Estimates, from a fitted model

For each compound: ML-estimated formation enthalpy [eV/atom]; ML-estimated volume per atom [Å³]; ML-estimated thermal conductivity λ [W/(m K)]; ML-estimated Debye temperature Θ_D [K]; ML-estimated hardness [HV]
CuLiF₃: -2.37, 10.24, 2.55, 419, 292
CdCrTmC₂: -0.27, 13.62, 9.3, 386, 781
GdF₂: -3.83, 15.05, 3.36, 302, 444
BFePS: -0.53, 12.54, 18.0, 593, 972
AlTiRh₂: -0.97, 14.05, 22.2, 408, 842
Gd6InFe3N10: -1.20, 13.88, 4.91, 393, 866
R3̄ InScCl₆: -1.89, 26.3, 1.41, 207, 124
CdSiF₆: -3.12, 12.80, 3.08, 310, 255
Ni₂N₆: 0.50, 10.43, 15.2, 488, 602
Pa3̄ AuP₂: -0.12, 18.36, 3.27, 282, 584
Y5Ga3Ni2Mo6: -0.31, 19.09, 7.6, 300, 684
Al2P3: -0.58, 18.27, 7.0, 520, 775
V₂TbSbO₈: -2.62, 12.85, 2.63, 428, 833
K₂O₇Ti₃: -3.06, 13.65, 2.80, 498, 526
Fe₃GaO: -0.64, 11.07, 11.7, 447, 965
Ir₂Cs₄BrF₁₅: -2.20, 20.0, 0.77, 140, 162
CuFeTi: -0.18, 13.30, 16.5, 390, 655
Ru₀.₉Ge₀.₁S₁.₉₂: -0.65, 15.36, 11.7, 494, 1548
Y₂Sb: -1.01, 27.6, 8.4, 276, 319
P1 Ag6As4Se9: -0.14, 23.2, 0.296, 159, 103
Be₃Hf: -0.25, 11.38, 45.7, 518, 898
Cd₂N₆: 0.53, 14.73, 2.96, 237, 183
Eu5Ge3: -0.81, 29.5, 1.36, 202, 239
Co₃N₂: 0.00, 9.43, 9.8, 442, 843